Predictions of a model fitted to DFT for known or invented materials

ML-r²SCAN run on monoclinic Sm3YO6 in C2 finished: static permittivity = 13.3
ML-r²SCAN run on KZn(CO3)F in P-6c2 finished: static permittivity = 6.6
ML-r2SCANh run on rhombohedral Mg3CdSi3As6Te in R3 finished: static permittivity = 10.6
ML-r2SCAN+U and HSE06 run on monoclinic LuMn4F14 in P21/c finished: static permittivity = 6.8
ML-r2SCANh run on Cd2Si2AsP3 in C2 finished: static permittivity = 11.6
ML-PBE0 run on orthorhombic CuHgSBr in Pbam finished: static permittivity = 10.6
ML-r²SCAN run on BeZrSiO5 in Cmme finished: static permittivity = 11.1
ML-r²SCAN run on tetragonal BeAl2SiO6 in P42/nmc finished: static permittivity = 8.7
ML-r2SCAN, with HSE06's ε∞ run on orthorhombic Co2Sn3O8 in Pmn21 finished: static permittivity = 10.5
ML-PBEsol+U run on orthorhombic SrDy2W2O10 in Pnma finished: static permittivity = 17.5
ML-r²SCAN run on tetragonal Ba3Zr2O7 in I4/mmm finished: static permittivity = 41.1
ML-r2SCAN and r2SCAN+rVV10 run on KAgO in P61 finished: static permittivity = 6.21
ML-r2SCANh run on tetragonal Ca3W2O9 in I-4 finished: static permittivity = 18.6
ML-HSE run on trigonal sodium tetratitanate (Na2Ti4O9) in P-3c1 finished: static permittivity = 23.1
ML-r²SCAN run on Al2Ti2ZrGeSiO13 in P3 finished: static permittivity = 16.2
ML-r²SCAN run on NaSc6Hf2N9 in R3m finished: static permittivity = 51.3
ML-r2SCAN and PBEsol+U run on rhombohedral AgScSe2 in R3m finished: static permittivity = 20.0
ML-r²SCAN run on rhombohedral KBBF (KBe2(BO3)F2) in R-3c finished: static permittivity = 4.78
ML-r²SCAN run on CsCaAsO4 in Pna21 finished: static permittivity = 7.6
ML-r²SCAN run on sinhalite (MgAlBO4) finished: static permittivity = 8.0
ML-PBEsol+U run on rhombohedral Na4MnO6 in R-3c finished: static permittivity = 11.1
ML-r2SCAN+U and HSE06 run on tetragonal BaSr2CrO5 in I4/mcm finished: static permittivity = 20.8
ML-r2SCAN and r2SCAN+rVV10 run on Ca3AlP3 in Cmce finished: static permittivity = 15.6
ML-r2SCANh run on orthorhombic Ba2Sc2O5 in Ima2 finished: static permittivity = 17.2